Machine-learning estimates, not calculations

Calculations on the 0 state of Hf on interstitial sites in zinc-blende GaP with ML-r2SCAN yield a migration barrier of 1.56 eV. With ML-estimated HSE06, we obtain for the nearest-neighbour configuration of substitutional Li on the Y site and a single Sn atom replacing Y in cubic Y2O3 (Ia-3) a binding energy for Li_Y(-2) + Sn_Y(+1) → Li_Y–Sn_Y(-1) of 0.78 eV.